Source of all values: a machine-learned model estimating the named method's output, not calculations or measurements. Some random noise has been added.

In the case of the Bi-on-Ge substitution and one Zr atom in an interstitial position in adjacent positions in the germanium lattice, the pair binding strength (energy by which the neutral pair lies below its separate neutral constituents) from estimated HSE06 is about 0.4 eV.
Turning to an interstitial F atom paired with Ag substituting for Ge at nearest-neighbour distance in Ge (Fd-3m), the estimated HSE06 neutral-pair binding energy (positive when the pair is more stable than its separate neutral parts) amounts to 0.67 eV.
The estimated r2SCAN value of the relaxed work of separation (impurity left on the energetically preferred surface) for the Al3Sc(111)/TiSi2(001) (C49 structure) boundary decorated with Mg at 0.95 monolayer coverage (remark: not checked against measurements) is 1.38 J/m².
The estimated r2SCAN data give the minimum segregation energy (interface minus semiconductor interior, at the most favourable site) for Sb on a host lattice site at the interface of Si(111) with an overlayer of ZrW2 (remark: an idealized interface) as about -0.50 eV.
This section concerns an interstitial N atom and vanadium occupying one Zr site on neighbouring sites in ZrO2, whose neutral-pair binding energy in estimated HSE06 is 4.0 eV.
At the estimated HSE06 level, the pairwise binding energy for the nearest-neighbour configuration of the Au_i defect and Cu substituting for Ge in SiGe, ordered as zinc blende (the real alloy is random) (remark: all defects neutral) is 1.4 eV.
Here the defect-pair binding energy (all species neutral, positive for attraction) for one B atom in an interstitial position paired with the Co_i defect at nearest-neighbour distance in wurtzite ZnO is given by estimated HSE06 as 2.1 eV.
Checked the estimated HSE06 neutral-state binding energy for the centre in germanium resulting from the capture of one Hf atom in an interstitial position by a single vacancy and got about 2.6 eV.
Based on estimated r2SCAN+rVV10, the separation energy per unit area (after relaxation, impurity kept on the side that minimizes the energy) for Cr(110) bonded to Ta2C(01-11) (anti-CdI2 structure) with 9.2e14 Mg atoms per square centimetre in between (remark: this method has passed no lab check, and failed one on pairs that react) is estimated at about 1.9 J/m2.
For a system consisting of a film of In(101) on Ta-ended ε-Fe2N-type Ta2N(0001) with 9.1e14 Al atoms per square centimetre at the interface (remark: not checked against measurements), the estimated r2SCAN relaxed interfacial work of separation is 1.6 J/m2.
Estimated dopant segregation energy for one Zn atom in an interstitial position where Ti3Au meets Si(001) (remark: an idealized interface) (estimated r2SCAN): -1.9 eV.
For the binding energy (neutral pair relative to its separate neutral parts, positive if bound) for a complex of Bi occupying one O site and Ni at an interstitial site at nearest-neighbour separation in HfSiO4 (I41/amd), the estimated HSE06 value is about 4.4 eV.
For P on the O sublattice paired with the Te-on-O substitution at nearest-neighbour distance in tetragonal SrTiO3, the binding energy (separated minus paired, all defects neutral) at the estimated HSE06 level of theory is about 1.5 eV.
Evaluating the dopant segregation energy (best interface site relative to the semiconductor interior, negative if the interface is preferred) for the NbGe2 (CrSi2 type)/Si(001) interface with Zn at a site normally held by Si (remark: an idealized interface) with estimated r2SCAN gives about -1.88 eV.
The estimated r2SCAN number for the segregation energy (best interface site versus semiconductor bulk, negative values favour pile-up) of Sn (white tin) on Si(001) with Zn on a host lattice site at the interface (remark: an idealized interface) is about -1.8 eV.
Here the relaxed work of separation (cost per unit area of detaching the film, with the impurity on the more favourable face) for Mg(0001) on MoB2(10-14) (rhombohedral MoB2 structure) with Mn at a coverage of 1/4 ML between them (remark: this method has passed no lab check, and failed one on pairs that react) is given by estimated r2SCAN+rVV10 as about 2.9 J/m2.
As for the Se-on-Si substitution at the plane of contact between Zr3Cu4Si2 and Si(110) (remark: an idealized interface), the interfacial segregation energy (energy at the preferred interface site, taking the semiconductor interior as zero) with estimated r2SCAN comes out at -2.73 eV.
In estimated HSE06, the neutral-state binding energy associated with the nearest-neighbour pair of one Cl atom in an interstitial position and Mo occupying one Sn site in SnO2 (P42/mnm) is about 1.4 eV.
